Estimated by a model fitted to DFT

| Compound | Symmetry | System | Functional | Remark | Result |
|---|---|---|---|---|---|
| AlN | - | Ta-Sn pair (TaAl–SnAl) | ML-predicted hybrid DFT (HSE06) | - | binding energy of the complex for Sn_Al′ + Ta_Al^• ⇌ (Sn_Al–Ta_Al)^× (energy cost of separating the pair) 1.55 eV |
| HfO2 | Pca21, No. 29 | Ti-Fe pair (TiHf–FeHf) | estimated hybrid DFT (HSE06) | - | binding energy of the complex for neutral pair from neutral constituents (energy cost of separating the pair) 0.16 eV |
| bixbyite In2O3 | Ia-3, No. 206 | Cr-Ti pair (Cr_i–Ti_In) | estimated hybrid DFT (HSE06) | - | binding energy of the complex for neutral pair from neutral constituents (energy cost of separating the pair) 0.29 eV |
| tetragonal SrTiO3 | I4/mcm | Cl on O's site next to F on O's site | surrogate hybrid DFT (HSE06) | - | binding energy of the complex for E_F = E_v + E_g/2 (energy cost of separating the pair) -0.09 eV |
| InP | - | Co-P pair (Co_i–P_In) | ML-predicted hybrid DFT (HSE06) | - | binding energy of the complex for P_In^•• + Co_i^• ⇌ (P_In–Co_i)^••• (energy cost of separating the pair) -0.59 eV |
| 3C-SiC | F-43m, No. 216 | vacancy-assisted diffusion of substitutional Fe on C sites, triply positive | ML-hybrid DFT (HSE06) | - | migration barrier 5.29 eV |
| α-quartz SiO2 | - | Nb-Ge pair (NbSi–GeSi) | ML-estimated hybrid DFT (HSE06) | - | binding energy of the complex for neutral pair from neutral constituents (energy cost of separating the pair) 0.11 eV |
| baddeleyite (ZrO2) | - | Si-F pair (SiO–FO) | surrogate hybrid DFT (HSE06) | - | binding energy of the complex for F_O^• + Si_O^× ⇌ (F_O–Si_O)^• (energy cost of separating the pair) 0.33 eV |
| zinc blende Si0.5Ge0.5 | - | Mn-Sn pair (Mn_i–Sn_Si), chemically ordered alloy | ML-predicted hybrid DFT (HSE06) | shallow levels aren't counted | charge-state transition level (2+/1+) referenced to the VBM 0.18 eV |
| Si | - | vanadium interstitial next to substitutional Zn | estimated hybrid DFT (HSE06) | - | binding energy of the complex for neutral pair from neutral constituents (energy cost of separating the pair) 2.62 eV |
| β-Si3N4 | P63/m, No. 176 | Nb-Ge pair (NbSi–GeSi) | ML-hybrid DFT (HSE06) | - | binding energy of the complex for Ge_Si′′ + Nb_Si^× ⇌ (Ge_Si–Nb_Si)′′ (energy cost of separating the pair) 0.91 eV |
| 2H-WSe2 | P63/mmc, No. 194 | Ca-Ba pair (CaW–BaW) | ML-hybrid DFT (HSE06) | - | binding energy of the complex for Ba_W′ + Ca_W′ ⇌ (Ba_W–Ca_W)′′ (energy cost of separating the pair) 1.35 eV |
| alpha-Al2O3 | R-3c | Fe on Al's site next to interstitial Na | ML-predicted hybrid DFT (HSE06) | - | binding energy of the complex for Fe_Al^• + Na_i^• ⇌ (Fe_Al–Na_i)^•• (energy cost of separating the pair) -0.24 eV |
| ordered Hf0.5Zr0.5O2 | Pc, No. 7 | Mn-C pair (MnZr–CHf), chemically ordered alloy | ML-hybrid DFT (HSE06) | - | binding energy of the complex for C_Hf^× + Mn_Zr^× ⇌ (C_Hf–Mn_Zr)^× (energy cost of separating the pair) 0.58 eV |
| Ge | - | Li-Pd pair (Li_i–Pd_Ge) | estimated hybrid DFT (HSE06) | shallow levels aren't counted | charge-state transition level (1+/0) referenced to the VBM 0.15 eV |
| GaN | - | Y-Si pair (YGa–SiN) | surrogate hybrid DFT (HSE06) | - | binding energy of the complex for Si_N′ + Y_Ga^× ⇌ (Si_N–Y_Ga)′ (energy cost of separating the pair) -0.36 eV |
| C | Fd-3m, No. 227 | substitutional vanadium next to substitutional Si | estimated hybrid DFT (HSE06) | shallow levels aren't counted | charge-state transition level (0/1-) referenced to the VBM 3.92 eV |
| wurtzite BeO | P63mc | Sc on Be's site next to interstitial Ni | ML-predicted hybrid DFT (HSE06) | - | binding energy of the complex for Sc_Be^• + Ni_i^× ⇌ (Sc_Be–Ni_i)^• (energy cost of separating the pair) 0.58 eV |
| rutile GeO2 | P42/mnm, No. 136 | W interstitial migration, net charge +4 | ML-estimated DFT (r2SCAN) | - | migration barrier 2.09 eV |
| orthorhombic Si2N2O | Cmc21, No. 36 | Cu interstitial migration, doubly positive | estimated DFT (r2SCAN) | - | migration barrier 0.39 eV |
| MgO | Fm-3m | interstitial Co next to interstitial F | ML-hybrid DFT (HSE06) | shallow levels aren't counted | charge-state transition level (1-/2-) referenced to the VBM 6.38 eV |
| InGaZnO4 | P2/m | Ta on Ga's site next to W on In's site, an ordered alloy | ML-predicted hybrid DFT (HSE06) | shallow levels aren't counted | charge-state transition level (5+/4+) referenced to the VBM 1.58 eV |
| GaAs | - | Li-Mo pair (Li_i–Mo_Ga) | ML-estimated hybrid DFT (HSE06) | - | binding energy of the complex for p-type limit, E_F = E_v (energy cost of separating the pair) -0.43 eV |
| Cu2O | Pn-3m | Mg on Cu's site next to P on Cu's site | surrogate hybrid DFT (HSE06) | - | binding energy of the complex for Mg_Cu^• + P_Cu^× ⇌ (Mg_Cu–P_Cu)^• (energy cost of separating the pair) 0.65 eV |
| wurtzite ZnO | P63mc | K on Zn's site next to interstitial N | ML-estimated hybrid DFT (HSE06) | shallow levels aren't counted | charge-state transition level (0/1-) referenced to the VBM 1.78 eV |